## Li2Ga2Ag9Sb3Se16 [Pca21], (010) surface, from the bulk band edges
ML-HSE06 results
ionization potential: 5.97 eV

## ScAgZnP2 [P3m1], (11-20) surface
an ML model of the study of adsorption in HSE06+D4 (starting from r2SCAN's structures) results
adsorption energy of O by HSE06+D4: -0.24 eV

## amorphous Co64Fe17Hf19
ML-r2SCAN results
remark: a learned potential made the glass
density: 10.45 g/cm³

## Ta7Te3Se2S13 [R3]
ML-r2SCAN+rVV10 results
energy of formation: -0.94 eV per atom

## Zr7WMo8O32 [I-42m]
ML-r2SCAN+U results
mean electron mass: 2.24 electron masses

## amorphous Ti40Hf30La30 oxide
ML-r2SCAN+rVV10 results
remark: a learned potential made the glass
density: 6.38 g/cm³

## Y3GaO6 [Cmc21]
ML-r2SCAN results
bulk modulus: 151 GPa

## Pm-3m CsCl(110) on a Pm-3m RbCaF3(100) substrate
ML-r2SCAN+rVV10 with HSE06 band edges results
valence offset (film less substrate): 2.12 eV

## non-crystalline yttrium-germanium-arsenic (72 at.% Y, 6 at.% Ge and 22 at.% As)
ML-r2SCAN+rVV10 results
remark: a learned potential made the glass
density: 4.87 g/cm³

## Li4IrRh3 [Pn-3]
ML-r2SCAN results
resistivity at 300 K: 15.9 μΩ cm

## V5ScPt4 [C2/m], (010) surface
ML-r2SCAN results
work function: 4.17 eV

## RbGaZn [P-3m1]
ML-LDA results
shear modulus: 10.6 GPa